Estimates, from a fitted model

ML-estimated energy gap [eV]:
Tb2Nd3Mo3N11, 1.6
BaPbSe3, 1.1
Mo0.9W0.1Te2, 0.8
Cu0.4Tl1.2Zn1.25Sn0.98Se4, 1.3
LuTeClO4, 3.8
KNa3S2, 2.9
NaEu(AsTe3)2, 0.66
LaN5Ge3 [P212121, #19], 3.2
BaNaInS3, 3.2
AgZr2As0.18P2.82O12, 5.2
As0.5P1.5Te3, 1.0
CsTa2PS10, 2.0
Sr3InNb3O12, 4.0
Ba9Eu2GeP6S28, 2.5
Pt0.95Zn0.05S, 1.1
AsPOCl8, 3.3